At the ML-r2SCAN meta-GGA level, NaH2PO4 (space group P-1) shows an energy of formation of -1.91 eV per atom.
At the ML-r2SCAN meta-GGA level, TiNiSi-type LaPdSn shows a predicted band gap of 0.00 eV.
At the ML-r2SCAN meta-GGA level, BaCu2Se2 (space group I4/mmm) shows a hole mass of 0.80 m_e.
According to ML-r2SCAN+rVV10, amorphous Ti17.5Ba10.7Nb7.5O64.3 (remark: a learned potential made the glass) has a density of 4.58 g/cm³.
According to ML-HSE06 on a learned potential's paths, interstitial H diffusion in C12H12N2O2S (space group P-1) (ion charge: 2, path: the easiest) has a migration barrier of 0.55 eV.
At the ML-HSE06 hybrid DFT level, amorphous Si21.2Al9.7Ta5O53.2N10.9 (remark: a learned potential made the glass) shows a predicted gap with tail states of 4.02 eV.
According to ML-r2SCAN meta-GGA, SiO2/HfO2 (amorphous, oxide dipole layer with V/Pr = 75/25) (remark: a learned potential made the glass; this method failed a lab check; the HfO2 is largely crystalline) has a threshold shift of -0.302 V.
At the ML-r2SCAN meta-GGA level, the (221) surface of ZrTa3Ir4Sb4 (space group P-43m) shows a surface energy of 1.80 J/m².
According to ML-r2SCAN meta-GGA, K4Mg6FeCoTe5 (space group P-62m) has a bulk modulus of 27.7 GPa.
According to ML-r2SCAN+rVV10, 1L-Bi2Se3 supported on Cu(111) has a unrelaxed work of separation of 1.09 J/m².
According to ML-r2SCAN meta-GGA, amorphous La26.1Zr8.6Hf6.1O40.2N18.9 (remark: a learned potential made the glass) has a static dielectric constant of 26.6.
At the ML-r2SCAN meta-GGA level, Zr4IrBi2 (space group I4/mcm) shows a plasma frequency of 1.98 eV.
According to ML-r2SCAN meta-GGA, Ba9SrPb2O9 (space group C2/m) has a predicted band gap of 0.79 eV.
According to an ML model of a learned potential, amorphous Te64Al23Sc13 oxide has a density of 4.25 g/cm³.
At the ML-r2SCAN with HSE06's shift level, amorphous Ta41Ti27Ge25Nb7 oxide (remark: a learned potential made the glass; this method failed a lab check) shows a predicted Tauc gap of 4.43 eV.
According to ML-r2SCAN meta-GGA, Zn3As2S6 (space group I-43m) (temperature: 300) has a mean lattice thermal conductivity with one isotope of each element at 300 K by the Boltzmann equation in r2SCAN of 5.2 W/(m K).